These calculated values have been blurred a little, so none is exact

According to approximate HSE06, one Y atom in place of a host Al atom as a nearest neighbour of substitutional Zn on the Al site in α-Al2O3 has a stabilization energy of the pair in Y_Al(0) + Zn_Al(-1) → Y_Al–Zn_Al(-1) of -0.22 eV.
According to approximate HSE06, substitutional yttrium on the aluminum sublattice in wurtzite AlN (remark: at or just beyond a band edge in HSE06) has a thermodynamic 0/-1 level above the valence band of 6.28 eV.
According to approximate HSE06, Pt on Si's site next to interstitial C in silicon (remark: Pt_Si–C_i(0) can rearrange into a lower defect; the host may rearrange around Pt_Si–C_i(0); Pt_Si–C_i can rearrange into a lower defect) has a binding energy (positive if they attract) (Pt_Si(0) + C_i(0) → Pt_Si–C_i(0)) of 1.62 eV.
According to approximate HSE06, substitutional Sc on the Hf sublattice next to a V_O vacancy in HfO2 (Pca21) has an energy of the 0/-1 transition below the conduction band bottom of 1.67 eV.
According to approximate HSE06, N at an O site beside N at an O site in monoclinic ZrO2 has a thermodynamic +4/+3 level above the valence band of 1.56 eV.
At the approximate HSE06 hybrid DFT level, Cl on C's site next to vanadium (V, which isn't a vacancy) on Si's site in 4H-SiC (P63mc) shows a (0/-) thermodynamic transition level above the valence band edge of 2.46 eV.
At the approximate HSE06 level, the P_S-Ta_Mo pair in molybdenite (MoS2) (P63/mmc) shows a Fermi-level-dependent binding energy at the conduction band's bottom of -0.61 eV.
At the approximate r2SCAN level, Fe migration by the interstitial mechanism in BAs (F-43m) (zinc-blende, charge 0, unpaired electrons: 2) shows an activation energy for migration (in all three dimensions) of 2.38 eV.
At the approximate HSE06 level, a C_As substitution next to substitutional Ga on the As sublattice in zinc-blende GaAs shows a binding energy for C_As(-1) + Ga_As(+1) + h⁺ → C_As–Ga_As(+1) of 0.77 eV.
According to approximate HSE06, Hf occupying one Si site immediately neighbouring the Ge_Si substitutional defect in β-Si3N4 has a binding energy (positive if they attract) (Ge_Si(-2) + Hf_Si(0) → Ge_Si–Hf_Si(-2)) of 0.94 eV.
At the approximate r2SCAN level, the +1 state of Fe_i in Sc2O3 (bixbyite, unpaired electrons: 3) shows a hopping barrier for long-range diffusion (in all three dimensions) of 1.59 eV.
According to approximate HSE06, Sn on Ge's site next to interstitial Li in diamond-cubic Ge (Fd-3m) has a binding energy, neutral complex from neutral partners of 0.17 eV.
At the approximate HSE06 level, the nearest-neighbour configuration of F occupying one O site and an extra O atom between lattice sites in beta-Ga2O3 (remark: F_O–O_i(-1) has rearranged away from the named sites) shows an energy lowering upon pairing, F_O(+1) + O_i(-2) → F_O–O_i(-1) of 2.85 eV.
At the approximate HSE06 level, a complex of Al at a C site and substitutional P on the C sublattice in diamond shows a defect-pair binding energy for Al_C(+1) + P_C(+1) → Al_C–P_C(+2) of -0.83 eV.
At the approximate HSE06 level, Pd(i)^0 in GaN (wurtzite) shows an activation energy for migration (within the (0 0 1) plane) of 0.43 eV.
At the approximate HSE06 level, the Si_Ge-V_O pair in rutile GeO2 (P42/mnm) shows an equilibrium binding energy at mid-gap of -0.2 eV.
According to approximate HSE06, Ga on Sn's site next to Y on Sn's site in α-SnO has a ε(+2/0) above the valence band maximum of 0.84 eV.
According to approximate HSE06, interstitial H atoms with charge +1 in cuprite Cu2O has a migration enthalpy (in all three dimensions) of 0.13 eV.
At the approximate HSE06 level, the nearest-neighbour pair of the H_i defect and Al at a site normally held by Si in HfSiO4 (I41/amd) shows a charge-conserving binding energy for Al_Si(-1) + H_i(+1) → Al_Si–H_i(0) of 0.49 eV.
According to approximate HSE06, Al on Si's site next to Y on Zr's site in zircon-type ZrSiO4 has a binding energy (positive if they attract) (Al_Si(-1) + Y_Zr(-1) → Al_Si–Y_Zr(-2)) of -0.33 eV.
According to approximate HSE06, the Zn_Ga-V_As complex in CuAu-type InGaAs2 (an ordered alloy) has a defect-pair binding energy for Zn_Ga(-1) + v_As(+1) → Zn_Ga–v_As(0) of 0.7 eV.
At the approximate r2SCAN level, the interstitial Cu atom in charge state +1 in bixbyite Y2O3 (remark: The test that the top is a first-order saddle didn't settle) shows a migration barrier (in all three dimensions) of 0.98 eV.
At the approximate HSE06 level, a V_O vacancy beside a fluorine atom occupying an oxygen site in rock-salt MgO shows a neutral-state association energy of 0.36 eV.
According to approximate HSE06, the B_Si-N_O complex in quartz (SiO2) (P3221) has a 0/-1 thermodynamic level (from VBM) of 3.35 eV.